{"compound": "Si0.63La0.37O1.815 glass", "method": "ML-r²SCAN", "remark": "a learned potential made the glass", "predicted band gap including tail states [eV]": 4.56}